Estimated by a model fitted to DFT

With ML-estimated r2SCAN+rVV10, we obtain for the GaSe(0001) (P-6m2)/trigonal ZrS2(0001) interface a work of separation of 0.3 J/m². With ML-estimated r2SCAN+rVV10, we obtain for I4/mmm Mn2Au(001) on F-43m SiGe(110) (remark: this method failed a lab check: work of separation) a work of separation of 2.89 J/m². With ML-estimated r2SCAN+rVV10, we obtain for the orthorhombic TiGe2(010)/cubic LiZn(110) interface a work of separation of 1.8 J/m². Calculations on the hexagonal ZrB2(11-20)/rhombohedral RbLaS2(10-14) interface with ML-estimated r2SCAN+rVV10 (remark: this method failed a lab check: work of separation) yield a work of separation of 1.07 J/m². With ML-estimated r2SCAN+rVV10, we obtain for RuAl(110) on Y2Si2O7(110) (thortveitite structure) (remark: this method failed a lab check: a work of adhesion's change between two substrates) a work of separation of 1.15 J/m². Calculations on W(110) in contact with Na2O(110) with ML-estimated r2SCAN+rVV10 (remark: this method failed a lab check: a work of adhesion's change between two substrates) yield a work of separation of 1.55 J/m². Calculations on the orthorhombic FeAl3Si2(001)/TiSi2(010) (Fddd) interface with ML-estimated r2SCAN+rVV10 yield a work of separation of 2.98 J/m². With ML-estimated r2SCAN+rVV10, we obtain for the tetragonal Ta2B(101)/orthorhombic Bi2Al4O9(010) interface (remark: this method failed a lab check: work of separation) a work of separation of 2.56 J/m². With ML-estimated r2SCAN+rVV10, we obtain for the tetragonal NbRu(111)/tetragonal ZnF2(110) interface (remark: this method failed a lab check: work of separation) a work of separation of 1.59 J/m². Calculations on P6222 NbGe2(0001) on P4/mmm FePt(001) with ML-estimated r2SCAN+rVV10 yield a work of separation of 4.37 J/m². Calculations on Cd(0001) in contact with LaPO4(010) with ML-estimated r2SCAN+rVV10 (remark: this method failed a lab check: a work of adhesion's change between two substrates) yield a work of separation of 0.35 J/m². Calculations on the hexagonal MnSb(10-10)/tetragonal CuGaTe2(110) interface with ML-estimated r2SCAN+rVV10 (remark: this method failed a lab check: work of separation) yield a work of separation of 1.04 J/m². Calculations on the tetragonal Dy2O2Te(103)/rhombohedral SnSb2Te4(0001) interface with ML-estimated r2SCAN+rVV10 yield a work of separation of 0.34 J/m². Calculations on the cubic Au(110)/cubic GaAs(111)B interface with ML-estimated r2SCAN+rVV10 (remark: this method failed a lab check: work of separation) yield a work of separation of 1.91 J/m². With ML-estimated r2SCAN+rVV10, we obtain for Fm-3m PtIn2(110) on Fm-3m Al(100) a work of separation of 1.94 J/m². Calculations on F-43m ZnSe(111)B on I4/mmm Th2N2Te(101) with ML-estimated r2SCAN+rVV10 yield a work of separation of 1.29 J/m².